The following values are all machine-learning estimates of the named functional's results, rather than calculations or measurements. Some random noise has been added.

Next is a Cr–Fe defect pair (Cr_i–Fe_i) in zinc-blende Si0.5Ge0.5 (ordered mixed crystal), where estimated HSE puts the binding energy (positive if they attract) (between neutral defects) at 1.4 eV.
For substitutional Al on the Si site neighboring the Al interstitial (Al_Si–Alᵢ) in zinc-blende SiGe (F4̄3m, an ordered alloy), we find the estimated HSE binding energy (positive if they attract) (between neutral defects) to be 1.9 eV.
For the E_bind (neutral defects, isolated defects minus complex) of a complex of Ge-site vanadium and Ge-site Sr in zincblende SiGe (#216, modeled as an ordered alloy), estimated HSE yields 2.02 eV.
In this work, the attachment energy (one extra neutral interstitial joining a neutral cluster, positive if bound) for interstitial boron added to a cluster of one Ga substituted next to a vacancy in diamond-cubic Ge (Fd-3m) at the estimated HSE level is 5.4 eV.
Question: For a single Ga4V defect in silicon-I with the Cr_i defect attached (remark: all defects neutral), what is the stepwise interstitial binding energy in estimated HSE? Answer: 1.59 eV.
The estimated HSE value of the overall cluster binding energy (all species neutral, positive when more stable than the fully separated parts) for a vacancy decorated with one In and three Se on adjacent substitutional sites in diamond cubic Si (Fd3̄m) is about 9.1 eV.
The estimated HSE value of the E_b for neutral defects (> 0 is attractive) for Fe on Ge's site next to interstitial Zr in zinc-blende SiGe (F-43m, an ordered alloy) is about 2.3 eV.
The estimated HSE functional places the association energy (energy cost of separating the pair) for neutral defects for a complex of substitutional Ta on the Ge site and Zr at an interstitial site in zinc blende SiGe (an ordered alloy) at 1.5 eV.
Question: For a Cr<sub>i</sub>-Hf<sub>i</sub> pair in zinc-blende SiGe (F-43m, no. 216, an ordered alloy), what is the binding energy (positive if they attract) (between neutral defects) in estimated HSE? Answer: 0.8 eV.
We report the estimated HSE binding energy (positive if they attract) (between neutral defects) for Ge-site Ga neighboring Ge-site Na (Ga_{Ge}–Na_{Ge}) in zinc-blende Si0.5Ge0.5 (No. 216, an ordered alloy) as 0.8 eV.
